# Predictions of a model fitted to DFT for known or invented materials

| Crystal | Symmetry | Functional | Remark | Result |
|---|---|---|---|---|
| melt-quenched amorphous Cu76Sc24 | - | ML-r2SCAN meta-GGA | a learned potential made the glass | average bond length 2.705 Å |
| Chevrel-phase Mo3Te4 (10-11)/palmierite-type Ba3P2O8 (0001) interface | - | ML-r2SCAN+rVV10 with HSE06 band edges | this method failed a lab check | hole barrier height 1.50 eV |
| TcCo4SiB2 | I4/mcm | ML-r2SCAN meta-GGA | - | vibrational Helmholtz energy A_vib at 298 K 29 meV/atom |
| TiRh6Si6 | C2/m | ML-r2SCAN meta-GGA | - | net magnetization 0.000 Bohr magnetons per atom |
| Fm-3m BaF2(111) on F-43m BeSe(110) | - | ML-r2SCAN+rVV10 | - | shortest film–substrate distance 1.50 Å |
| Dy2NiMnO6 | P21/c | ML-r2SCAN+U and HSE06 | - | total IR intensity 8305 km/mol |
| Sc3Sn2 | P4/mbm | ML-r2SCAN meta-GGA | - | solar absorptance α_s (opaque) 50.1 % |
| Sr2GaPd4Bi3 | P-4m2 | ML-r2SCAN+rVV10 | - | total DOS at the Fermi energy calculated with SOC 0.512 per eV per atom |